Sr2AgInF8 [Cmmm] was studied in ML-r2SCAN meta-GGA (remark: without LO-TO splitting), where its highest-frequency Γ mode without LO–TO splitting equals 469 cm-1.

The (100) surface of KBe6Tl2Cr9O21 [Ima2] (from the bulk band edges) was studied in ML-HSE06 hybrid DFT, where its ionization potential (IP) equals 5.21 eV.

LiCrSiO₄(110) surface [P4₁22] was studied in an ML model of the study of adsorption in HSE06 (starting from r2SCAN's structures), where its ΔE_ads(CO) at the HSE06 level equals -0.69 eV.

Within an ML model of a dielectric-dependent hybrid+SOC, the interface of PbSn₀.₂₅Zr₀.₇₅O₃ with Pb₀.₅Ba₀.₅HfO₃, coherently strained to (001)-oriented PbHfO₃ (remark: this method failed a lab check) is found to have an Ev(PbZr₀.₇₅Sn₀.₂₅O₃) - Ev(Ba₀.₅Pb₀.₅HfO₃) of 0.25 eV.

Within ML-HSE06+SOC, ZnS0.4375Se0.5625/Al0.25Ga0.75As0.4375P0.5Sb0.0625 on Si(110) (remark: this method failed a lab check) is found to have an Ec(Al₀.₂₅Ga₀.₇₅As₀.₄₃₇₅P₀.₅Sb₀.₀₆₂₅) - Ec(ZnS₀.₄₃₇₅Se₀.₅₆₂₅) of 0.06 eV.

Within ML-r2SCAN meta-GGA, the Ca₃Y/a-HfO₂ interface (remark: a learned potential made the glass) is found to have an unrelaxed work of adhesion of 3.18 J m-2.

K₄ZrCd₂SbP₃ [P1̄] was studied in ML-r2SCANh, where its predicted electronic band gap equals 1.79 eV.

Ca (111) in contact with BN (0001) (layered boron nitride structure) was studied in ML-r2SCAN+rVV10 with HSE06 band edges, where its electron injection barrier equals 1.62 eV.

Si and W on each other's sites in W6Co6Si [R-3m] (charge: 0) was studied in ML-r2SCAN meta-GGA, where its energy required to interchange two atoms on nearby lattice sites equals 1.05 eV.

Within ML-r2SCAN meta-GGA, a single Sb ↔ Nb site swap in NbSb₂ [I4/mcm] (charge: 0) is found to have an energy required to interchange two atoms on nearby lattice sites of 3.73 eV.

the orthorhombic ScSi (111)/tetragonal K₂PdCl₄ (201) interface was studied in ML-r2SCAN+rVV10 with HSE06 band edges (remark: this method failed a lab check), where its electron injection barrier equals 0.48 eV.

Within ML-r2SCAN+rVV10 with HSE06 band edges, Au (001) in contact with YTaO₄ (010) (M′-fergusonite type) is found to have an electron injection barrier of 1.76 eV.

Within ML-r2SCAN meta-GGA, Na₂Ba₂(SO₄)₃ [P2₁3] is found to have an electron effective mass m* of 0.55 m0.

Ca₃BeCu₄P₈O₂₈ [P1̄] was studied in ML-r2SCAN meta-GGA (remark: without LO-TO splitting), where its highest-frequency Γ mode without LO–TO splitting equals 1252 cm-1.

Within ML-DFT-LDA, Ti₄NbN₂ [C2/c] is found to have a modulus of rigidity of 93 GPa.

tetragonal Ta₂Ni (211) on an orthorhombic Zn₂SnO₄ (001) [spinel (100)] substrate was studied in ML-r2SCAN+rVV10 (remark: this method failed a lab check), where its W_sep equals 3.48 J m-2.

Within ML-r2SCAN meta-GGA, lanthanum in silver at 550 K is found to have a free energy of grain boundary segregation of -0.94 eV.

Within ML-r2SCAN meta-GGA, Hf₃Co₁₂Cu₆As₈ [P6̄m2] is found to have a plasma energy of 1.58 eV.

Within ML-HSE06 hybrid DFT, Mg₃Zn₂[B₄O₉(OH)](BO₃) [Cm] is found to have a predicted electronic band gap of 5.97 eV.

Within ML-r2SCAN meta-GGA, amorphous As52Ti48 oxynitride with 33% N (remark: a learned potential made the glass) is found to have an energy of formation of -1.77 eV per atom.

Within ML-r2SCANh, Ba2SiTa2O6(BO3)2 [R-3] is found to have a total (electronic + ionic) dielectric constant of 12.9.

NiCrO₂ [Pna2₁] was studied in ML-GW (G0W0 from HSE06), where its predicted electronic band gap equals 2.12 eV.

Al0.375Ga0.625N/Cd0.25Zn0.75O on GaN(10−10) was studied in ML-HSE06+SOC (remark: this method failed a lab check), where its Ec(Cd₀.₂₅Zn₀.₇₅O) - Ec(Al₀.₃₇₅Ga₀.₆₂₅N) equals -1.22 eV.

Within ML-r2SCAN meta-GGA, iron dissolved at low concentration in Ni is found to have a solution energy relative to the elemental solute of -0.20 eV.

Within ML-r2SCAN with HSE06 band edges, SiGe (110) with a PtSn₄ overlayer (remark: this method failed a lab check) is found to have an electron injection barrier of 0.84 eV.

Cu2HfO3 [R3c] was studied in ML-r2SCAN meta-GGA, where its ε∞ (r2SCAN) equals 5.88.

Within ML-r2SCAN meta-GGA, the Si₃Ir/a-ZrO₂ interface, with 4.5 interfacial O atoms per nm² (remark: a learned potential made the glass) is found to have an unrelaxed work of adhesion of 3.32 J m-2.

Sr₃Pt₂Sn₇ [Cmmm] was studied in ML-r2SCAN meta-GGA, where its plasma energy equals 4.14 eV.

NbB on 6H-SiC(000-1) was studied in ML-r2SCAN with HSE06 band edges (remark: this method failed a lab check), where its electron injection barrier equals 1.35 eV.

Within ML-r2SCAN+rVV10, Tl₅V₆N₉O₄₅ [R3̄m] is found to have an electron effective mass m* of 3.5 m0.

Mo (110) in contact with ZnF₂ (100) (rutile type) was studied in ML-r2SCAN+rVV10 (remark: this method failed a lab check), where its W_sep equals 1.60 J m-2.

Ni (111) in contact with Al₂SiO₅ (001) (andalusite type) was studied in ML-r2SCAN+rVV10 (remark: this method failed a lab check), where its W_sep equals 1.08 J m-2.